Neural-network predictions for real and hypothetical materials.

We ran ML-evGW0 on NiCO3·5H2O (P1) and found that its estimated band gap is 7.34 eV. When BaZnSiS4 (#43) is calculated with ML-DD-r2SCANH with spin-orbit coupling, the estimated band gap is 4.99 eV. We ran ML-HSE on SrMgAsH (P-1) and found that its estimated band gap is 2.30 eV. We ran ML-HSE on Na5P3O10 (#15) and found that its estimated band gap is 6.57 eV.